Machine-learning estimates, not calculations

crystal & functional & remark & result \\
\hline
Pm-3m Cu3Au(111) on P3121 BeF2(10-10) & surrogate r2SCAN+rVV10 & this method failed a lab check: work of separation & work of separation per unit area 0.55 J m-2 \\
LaNi$_{2}$(111) (Fd$\bar{3}$m)/RbHoS$_{2}$(10$\bar{1}$4) (R$\bar{3}$m) stack & surrogate r2SCAN+rVV10 & this method failed a lab check: work of separation & work of separation per unit area 1.21 J m-2 \\
Im-3m Cr(110) on I4/mmm Gd2BiO2(001) & surrogate r2SCAN+rVV10 & - & work of separation per unit area 2.73 J m-2 \\
Ta(100) (Im$\bar{3}$m)/Nb$_{3}$Pt(100) (Pm$\bar{3}$n) stack & surrogate r2SCAN+rVV10 & - & work of separation per unit area 4.62 J m-2 \\
Fm-3m Al(111) on P6/mmm LaZn5(0001) & surrogate r2SCAN+rVV10 & - & work of separation per unit area 2.3 J m-2 \\
Fd-3m Bi2Ru2O7(110) on P-4m2 AlInP2(100) [zincblende (110)] & surrogate r2SCAN+rVV10 & this method failed a lab check: work of separation & work of separation per unit area 1.81 J m-2 \\
Mo(110) on top of OsO$_{2}$(110) (rutile type) & surrogate r2SCAN+rVV10 & this method has passed no lab check, and failed one on pairs that react & interface separation energy 3.95 J m-2 \\
P4/mmm Sr2Nb5O9(001) on P63/mmc Ta2AlC(0001) & surrogate r2SCAN+rVV10 & - & work of separation per unit area 2.15 J m-2 \\
BiPO$_{4}$(10$\bar{1}$0) (P3$_{1}$21)/TbVO$_{4}$(100) (I4$_{1}$/amd) stack & surrogate r2SCAN+rVV10 & - & work of separation per unit area 0.98 J m-2 \\
CoGa$_{3}$(111) (P4$_{2}$/mnm)/TaB$_{2}$(10$\bar{1}$1) (P6/mmm) stack & surrogate r2SCAN+rVV10 & - & work of separation per unit area 2.16 J m-2 \\
P-6m2 NbN(10-12) on P63/mmc RhTe(10-10) & surrogate r2SCAN+rVV10 & - & work of separation per unit area 3.1 J m-2 \\
Ir(111) (Fm$\bar{3}$m)/CuSe$_{2}$(010) (Pnnm) stack & surrogate r2SCAN+rVV10 & - & work of separation per unit area 2.19 J m-2 \\
CrB(111) (Cmcm)/YGa$_{2}$(10$\bar{1}$1) (P6/mmm) stack & surrogate r2SCAN+rVV10 & - & work of separation per unit area 2.76 J m-2 \\
Cd(10$\bar{1}$0) (P6$_{3}$/mmc)/TaSi$_{2}$(0001) (P6$_{4}$22) stack & surrogate r2SCAN+rVV10 & - & work of separation per unit area 1.9 J m-2 \\
TaO$_{2}$(100) (P4$_{2}$/mnm)/Pd(110) (Fm$\bar{3}$m) stack & surrogate r2SCAN+rVV10 & - & work of separation per unit area 2.2 J m-2 \\
PtSn$_{2}$(110) (Fm$\bar{3}$m)/BaSnO$_{3}$(110) (Pm$\bar{3}$m) stack & surrogate r2SCAN+rVV10 & this method failed a lab check: work of separation & work of separation per unit area 1.14 J m-2 \\